# Estimates from a network trained on simulations for real and hypothetical materials

formula	symmetry	theory	result
Hf2N2Te	P42/nmc, #137	ML-DFT-r2SCAN	ε_elec from r2SCAN 9.0
Ba3ZnTa2O9	P-3m1	ML-DFT-HSE06	electronic contribution to the dielectric constant 4.21